Estimates for ideal, clean interfaces

With estimated r2SCAN+rVV10, we obtain for R-3m Bi₂Te₃(0001)/R3m ZrCl₂(0001) a work of interfacial separation of 0.22 J m-2.
With estimated r2SCAN+rVV10, we obtain for P4₂/mnm TiO₂(100)/P-3m1 TiS₂(0001) a work of interfacial separation of 0.25 J m-2.
With estimated r2SCAN+rVV10, we obtain for Pm-3m MgAg(110)/P-3m1 Mg₃Sb₂(10-11) (remark: this method failed a lab check: work of separation) a work of interfacial separation of 0.92 J m-2.
Calculations on Pm-3m FeCo(110)/P-3m1 Ta₂C(01-11) with estimated r2SCAN+rVV10 yield a work of interfacial separation of 4.49 J m-2.